Machine-learning estimates, not calculations

ML-estimated HSE06 gives B on Si's site next to Cd on Hf's site in HfSiO4 [I41/amd] a complex binding energy, B_Si(0) + Cd_Hf(-1) → B_Si–Cd_Hf(-1) of 1.05 eV.

ML-predicted HSE06 predicts that a Cl_O substitution paired with substitutional selenium on the oxygen sublattice in α-Al2O3 [R-3c] (remark: shallow levels aren't counted) has a E_C − ε(+1/-1) of 0.51 eV.

ML-HSE06 gives Sr on Si's site next to a vacancy of Si in quartz (SiO2) [P3221] (remark: shallow levels aren't counted) a thermodynamic +1/0 level above the valence band of 1.27 eV.

estimated HSE06 predicts that an extra, interstitial oxygen atom beside scandium on the zirconium site in monoclinic ZrO2 (remark: shallow levels aren't counted) has an energy of the +1/0 transition above the valence band top of 1.28 eV.

ML-predicted HSE06 gives P at an O site paired with a C_i interstitial in monoclinic Ga2O3 (remark: shallow levels aren't counted) a 0/-1 level, VBM-referenced of 3.7 eV.

surrogate HSE06 gives the Be_B-I_N pair in cubic BN a stabilization energy of the pair in Be_B(-1) + I_N(+2) → Be_B–I_N(+1) of 2.13 eV.

estimated HSE06 gives the Cu_Ga-Fe_i complex in zinc-blende GaAs [F-43m] a binding energy (positive if they attract) (between neutral defects) of 1.38 eV.

ML-HSE06 gives a complex of the F_Si substitutional defect and Li at an interstitial site at nearest-neighbour separation in diamond cubic Si a binding energy for F_Si(-1) + Li_i(+1) → F_Si–Li_i(0) of 1.37 eV.